Estimates, from a fitted model

InGaS3F24 has an ML-estimated C44 of 6.7 GPa.